Estimated by a model fitted to DFT

According to ML-estimated r2SCAN, interstitial Zr [0] in 3C-SiC has a kinetic barrier to long-range diffusion of 1.62 eV.